Values estimated by a neural network for known or invented materials (not calculations):

[ML-r2SCAN with HSE06's shift] amorphous Zr44Ge29Nb20Si7 oxide (remark: a learned potential made the glass; this method failed a lab check): predicted Tauc gap = 4.63 eV
[ML-r2SCAN with HSE06's shift] amorphous Al23Te77 (remark: a learned potential made the glass; this method failed a lab check): predicted Tauc gap = 0.84 eV
[ML-r2SCAN with HSE06's shift] amorphous Si71Te29 oxide (remark: a learned potential made the glass; this method failed a lab check): predicted Tauc gap = 4.12 eV
[ML-r2SCAN with HSE06's shift] a-ZrHfOxNy (Zr:Hf = 66:34, O:N = 89:11) (remark: a learned potential made the glass; this method failed a lab check): predicted Tauc gap = 4.01 eV
[ML-r2SCAN with HSE06's shift] a-SiYOxNy (Si:Y = 77:23, O:N = 50:50) (remark: a learned potential made the glass; this method failed a lab check): predicted Tauc gap = 4.69 eV
[ML-r2SCAN with HSE06's shift] amorphous Ge22S15Te57Se6 (remark: a learned potential made the glass; this method failed a lab check): predicted Tauc gap = 0.77 eV
[ML-r2SCAN with HSE06's shift] amorphous Si40K26S20Na14 oxide (remark: a learned potential made the glass; this method failed a lab check): predicted Tauc gap = 6.28 eV
[ML-r2SCAN with HSE06's shift] a-ZrHfAlSiOxNy (Zr:Hf:Al:Si = 64:16:12:8, O:N = 48:52) (remark: a learned potential made the glass; this method failed a lab check): predicted Tauc gap = 3.17 eV
[ML-r2SCAN with HSE06's shift] amorphous Sn69In25Ge6 oxide (remark: a learned potential made the glass; this method failed a lab check): predicted Tauc gap = 2.19 eV
[ML-r2SCAN with HSE06's shift] a-Al₀.₆₆Si₀.₁₃Hf₀.₁₁Zr₀.₁O₁.₆₇ (remark: a learned potential made the glass; this method failed a lab check): predicted Tauc gap = 5.73 eV
[ML-r2SCAN with HSE06's shift] a-Y₀.₅₅Zr₀.₄₃Nb₀.₀₂O₁.₇₃₅ (remark: a learned potential made the glass; this method failed a lab check): predicted Tauc gap = 5.02 eV
[ML-r2SCAN with HSE06's shift] a-As₆Sb₁₂Se₈₂ (remark: a learned potential made the glass; this method failed a lab check): predicted Tauc gap = 1.32 eV
[ML-r2SCAN with HSE06's shift] amorphous Te30Se70 (remark: a learned potential made the glass; this method failed a lab check): predicted Tauc gap = 0.94 eV
[ML-r2SCAN with HSE06's shift] a-YLuBOxNy (Y:Lu:B = 55:41:4, O:N = 92:8) (remark: a learned potential made the glass; this method failed a lab check): predicted Tauc gap = 3.99 eV
[ML-r2SCAN with HSE06's shift] amorphous Sb59Se35Te6 (remark: a learned potential made the glass; this method failed a lab check): predicted Tauc gap = 0.52 eV
[ML-r2SCAN with HSE06's shift] a-Sb₁₁Se₆₀Si₂₉ (remark: a learned potential made the glass; this method failed a lab check): predicted Tauc gap = 1.97 eV
[ML-r2SCAN with HSE06's shift] amorphous Ge53Ca19Al17Zr11 oxide (remark: a learned potential made the glass; this method failed a lab check): predicted Tauc gap = 4.91 eV
[ML-r2SCAN with HSE06's shift] amorphous Ge44Ga22Sn22Se12 (remark: a learned potential made the glass; this method failed a lab check): predicted Tauc gap = 0.35 eV
[ML-r2SCAN with HSE06's shift] a-Ga₂₀P₄₅Se₃₅ (remark: a learned potential made the glass; this method failed a lab check): predicted Tauc gap = 1.58 eV
[ML-r2SCAN with HSE06's shift] a-Ga₁₃S₈₃Ti₄ (remark: a learned potential made the glass; this method failed a lab check): predicted Tauc gap = 1.72 eV
[ML-r2SCAN with HSE06's shift] amorphous Si36P39Se25 (remark: a learned potential made the glass; this method failed a lab check): predicted Tauc gap = 1.78 eV
[ML-r2SCAN with HSE06's shift] a-Ge₃₄Pb₇Se₃₀Si₂₉ (remark: a learned potential made the glass; this method failed a lab check): predicted Tauc gap = 0.78 eV
[ML-r2SCAN with HSE06's shift] a-SiAlBOxNy (Si:Al:B = 80:14:6, O:N = 92:8) (remark: a learned potential made the glass; this method failed a lab check): predicted Tauc gap = 6.60 eV
[ML-r2SCAN with HSE06's shift] a-Ta₀.₅₈Ge₀.₂₇Y₀.₁₅O₂.₂₁₅ (remark: a learned potential made the glass; this method failed a lab check): predicted Tauc gap = 4.92 eV